Surrogate-model predictions

| Crystal | Space group | Case | Functional | Remark | Result |
|---|---|---|---|---|---|
| HfO2 | Pca2_1, orthorhombic | (Li_Hf–Cr_i) defect complex | ML-predicted HSE06 hybrid DFT | shallow levels aren't counted | transition level above valence band (0/-1) 3.05 eV |
| θ-Al2O3 | - | (C_O–Y_Al) defect complex | estimated HSE06 hybrid DFT | - | binding energy (positive if they attract) (C_O(+4) + Y_Al(+1) → C_O–Y_Al(+5)) 0.82 eV |